Estimates, from a fitted model

The ML-estimated conduction-band effective mass of Si0.93Ge0.07 has a value of 0.27 m0.